Estimates from a network trained on simulations for materials that may not exist (not simulated directly):

Calculations on Li4VSnF12 (C2/m) with ML-HSE06 yield an estimated bandgap of 3.54 eV.

Calculations on RhOsPdGe2 (No. 119) with ML-r²SCAN yield a shear modulus of elasticity of 69 GPa.

With ML-r²SCAN, we obtain for Zr2Ag on CdS(0001) a γ_int of -1.42 J/m².

With ML-r²SCAN, we obtain for a dilute Pd solute in Pt (Fm-3m) a heat of solution with respect to the pure elemental solute of -0.21 eV.